Surrogate-model predictions

Q: What does estimated HSE06 give for the nearest-neighbour configuration of an interstitial Fe atom and substitutional Ga on the O site in α-quartz SiO2 (space group P3221)?
A: The binding energy (positive if they attract) (Ga_O(+3) + Fe_i(+1) → Ga_O–Fe_i(+4)) is -1.09 eV.

Q: What does surrogate r2SCAN give for the +3 state of Fe in interstitial configuration in YOF (space group R-3m) (rhombohedral)?
A: The migration barrier is 2.23 eV.